Learned estimates of DFT results (not first-principles results)

Ba4CaTa10O30 (Imm2)
functional: ML-r2SCAN shifted to the HSE06 gap
zero-frequency electronic birefringence Δn(0): 0.057